formula & space group & system & theory & ionization energy [eV] \\
\hline
C15H21NO3 & P21 & (010) surface, from the bulk band edges & ML-HSE06 & 5.89 \\